{"compound": "Na2LaNdTe4", "space_group": "Cm", "system": "O on Te's site", "method": "ML-r2SCAN+rVV10 with HSE06 band edges", "remark": "further charges may be stable; 4f levels left out", "(0/+1) charge transition level above the VBM [eV]": 0.01}
{"compound": "ZnInGaO₄ (indium gallium zinc oxide)", "space_group": "Cmcm, orthorhombic", "system": "aluminum-on-zinc substitution", "method": "ML-DFT-HSE06", "remark": "further charges may be stable", "(0/+1) charge transition level above the VBM [eV]": 2.73}
{"compound": "Ag₂ScInS₄", "space_group": "I4̄, tetragonal", "system": "iron-on-indium substitution", "method": "ML-r2SCAN+rVV10 with HSE06 band edges", "remark": "further charges may be stable", "(0/+1) charge transition level above the VBM [eV]": 0.12}
{"compound": "SrMg3TiN4", "space_group": "I41/a", "system": "Al on Mg's site", "method": "ML-DFT-HSE06", "remark": "further charges may be stable", "(0/+1) charge transition level above the VBM [eV]": 3.27}
{"compound": "Zn₂CoGaO₃S", "space_group": "P4/nmm, tetragonal", "system": "vanadium-on-cobalt substitution", "method": "ML-DFT-HSE06", "remark": "further charges may be stable", "(0/+1) charge transition level above the VBM [eV]": 1.58}
{"compound": "CuGaCr₄S₈", "space_group": "F4̄3m, cubic", "system": "native sulfur interstitial", "method": "ML-r2SCAN+rVV10 with HSE06 band edges", "remark": "further charges may be stable", "(0/+1) charge transition level above the VBM [eV]": 0.53}
{"compound": "Al₃NbO₆", "space_group": "C2/m, monoclinic", "system": "native aluminum interstitial", "method": "ML-DFT-HSE06", "remark": "further charges may be stable", "(0/+1) charge transition level above the VBM [eV]": 2.01}
{"compound": "Sr₂HfZrO₆", "space_group": "P2₁/c, monoclinic", "system": "oxygen vacancy", "method": "ML-DFT-HSE06", "remark": "further charges may be stable", "(0/+1) charge transition level above the VBM [eV]": 4.61}
{"compound": "Bi₃In₅Te₁₂", "space_group": "C2/m, monoclinic", "system": "iodine-on-tellurium substitution", "method": "ML-r2SCAN with HSE06 band edges", "remark": "further charges may be stable", "(0/+1) charge transition level above the VBM [eV]": 0.87}
{"compound": "AgNiPS₃", "space_group": "P2₁2₁2₁, orthorhombic", "system": "bromine-on-sulfur substitution", "method": "ML-DFT-HSE06", "remark": "further charges may be stable", "(0/+1) charge transition level above the VBM [eV]": 0.94}
{"compound": "Nd2US5", "space_group": "Pnma", "system": "interstitial U", "method": "ML-DD-RSH-CAM", "remark": "further charges may be stable; 4f levels left out", "(0/+1) charge transition level above the VBM [eV]": 1.52}
{"compound": "CaMgSi₂O₆ (calcium magnesium metasilicate)", "space_group": "C2/c, monoclinic", "system": "vanadium-on-magnesium substitution", "method": "ML-r2SCAN with HSE06 band edges", "remark": "further charges may be stable", "(0/+1) charge transition level above the VBM [eV]": 3.94}
{"compound": "Ba4SrO5", "space_group": "I4/m", "system": "Li on Sr's site", "method": "ML-DFT-HSE06", "remark": "further charges may be stable", "(0/+1) charge transition level above the VBM [eV]": 0.33}
{"compound": "ScF₃ (scandium fluoride)", "space_group": "Cmcm, orthorhombic", "system": "tellurium-on-fluorine substitution", "method": "ML-DFT-HSE06", "remark": "further charges may be stable", "(0/+1) charge transition level above the VBM [eV]": 4.45}
{"compound": "BiSbTe4", "space_group": "C2/c", "system": "interstitial Te", "method": "ML-r2SCAN with HSE06 band edges", "remark": "further charges may be stable", "(0/+1) charge transition level above the VBM [eV]": 0.41}
{"compound": "MgZn₄O₅", "space_group": "P3m1, trigonal", "system": "hydrogen-on-oxygen substitution", "method": "ML-r2SCAN with HSE06 band edges", "remark": "further charges may be stable", "(0/+1) charge transition level above the VBM [eV]": 2.63}